# Properties predicted by machine learning for real and hypothetical materials

## monoclinic PSbS in C2/m, no. 12
ML-r²SCAN+rVV10 results
effective hole mass: 0.48 m0